| Crystal | Space group | Method | Bulk modulus of elasticity [GPa] |
|---|---|---|---|
| Rh2IrZn3 | P4/mmm | ML-DFT (r2SCAN) | 206 |
| orthorhombic Ce3 Cu1 Si2 | Pnma | ML-DFT (r2SCAN) | 53 |
| orthorhombic Ge2 Ir1 Ti1 | Immm | ML-DFT (r2SCAN) | 164 |
| triclinic C$_{28}$H$_{34}$CdP$_{6}$O$_{10}$ | P$\bar{1}$ | ML-r²SCAN+rVV10 | 13 |
| cubic Ag1 Cu1 Mg1 Rh1 | F$\bar{4}$3m | ML-DFT (r2SCAN) | 130 |
| orthorhombic Au1 Li2 Ti1 | Cmcm | ML-DFT (r2SCAN) | 68 |
| SbSe3 | P21/m | ML-r²SCAN+rVV10 | 18 |
| trigonal ordered Ti$_{0.5}$Zr$_{1.5}$GaC | P3m1 | ML-DFT (r2SCAN) | 139 |
| tetragonal Ga2 Ni28 Si6 Sm9 Y3 | P4/mmm | ML-DFT (r2SCAN) | 127 |
| Ba2GeAs2 | P21/c | ML-r²SCAN+rVV10 | 39 |
| tetragonal Ru3 Si3 Y2 | P4/nmm | ML-DFT (r2SCAN) | 141 |
| orthorhombic Ge1 Mn1 O14 P4 | Pmm2 | ML-r²SCAN+U | 61 |
| orthorhombic Al1 Mg3 P3 | Cmce | ML-r²SCAN+rVV10 | 68 |
| TbSeI | Pmmn | ML-r²SCAN+rVV10 | 15 |
| K2HfF6 | Fm-3m | ML-r²SCAN+rVV10 | 25 |
| hexagonal Ba1 C6 | P6$_{3}$/mmc | ML-DFT (r2SCAN) | 107 |
| Li2FeO2 | C2/m | ML-r²SCAN+U+rVV10 | 94 |
| triclinic ordered Si$_{0.6}$Sn$_{0.4}$HgSe$_{0.6}$S$_{0.4}$ | P$\bar{1}$ | ML-r²SCAN+rVV10 | 24 |
| monoclinic C$_{6}$H$_{11}$NO$_{3}$S | C2 | ML-DFT (r2SCAN) | 16 |
| triclinic Au6 Co1 Nb12 Pt1 | P1 | ML-DFT (r2SCAN) | 184 |
| orthorhombic In12 Mn1 Pt1 | Amm2 | ML-DFT (r2SCAN) | 53 |
| ErHf2ScN4 | P3 | ML-DFT (r2SCAN) | 235 |
| trigonal Co1 O6 Sb2 | P$\bar{3}$1m | ML-r²SCAN+U+rVV10 | 125 |
| hexagonal C14 Fe12 Si7 Ti12 | P$\bar{6}$m2 | ML-DFT (r2SCAN) | 204 |
| monoclinic Ir2 La2 Sn3 | C2/m | ML-DFT (r2SCAN) | 97 |
| tetragonal B2 Hf1 Ti2 | P4/mbm | ML-DFT (r2SCAN) | 179 |
| cubic Al1 Co2 Ti1 | Fm$\bar{3}$m | ML-DFT (r2SCAN) | 175 |
| Cs3PS4 | P-1 | ML-r²SCAN+rVV10 | 17 |
| HfTiAg | I4mm | ML-DFT (r2SCAN) | 120 |
| tetragonal Ba1 Mg2 Zn4 | I4/mmm | ML-DFT (r2SCAN) | 46 |
| Y3Ag4CdS8 | C2/m | ML-DFT (r2SCAN) | 67 |
| trigonal Bi1 Na4 O1 Se5 V1 | P312 | ML-r²SCAN+rVV10 | 29 |